Estimated by a model fitted to DFT

We ran ML-estimated r²SCAN+rVV10 on rhombohedral NaRhO2(0001)/rhombohedral CrBr3(0001) and found that its work of separation is 0.56 J/m².
We ran ML-estimated r²SCAN+rVV10 on bcc Mo(111)/L12 VRh3(100) and found that its work of separation is 4.97 J/m².